crystal; symmetry; method; remark; result
Ag2ZnSnS4(110)/TiP2S6(110) stack; -; ML-r²SCAN+rVV10; this method failed a lab check; W_sep 0.32 J/m²
C3F3K2Mg3O9Rb; R-3m; ML-DFT-r2SCAN; -; K_0 66 GPa
CoOs6; C2/m; ML-DFT-r2SCAN; -; formation energy 0.13 eV atom⁻¹
AlK2NaP2; Ibam; ML-DD-RSH-CAM with spin-orbit coupling; -; predicted band gap 2.98 eV
C7H4O2ClF; P-1; ML-r²SCAN+rVV10; -; m_e* 5.5 mₑ
amorphous Sb33Sn14S16Te37; -; ML-r²SCAN+rVV10; a learned potential made the glass; formation energy relative to the pure elements -0.09 eV atom⁻¹
hafnium zirconium oxynitride glass (Zr/(Hf+Zr) = 0.33, N/(N+O) = 0.49); -; ML-r²SCAN+rVV10; a learned potential made the glass; formation energy relative to the pure elements -2.70 eV atom⁻¹
Ca2NiSr; Imma; ML-DFT-r2SCAN; -; shear modulus 11.5 GPa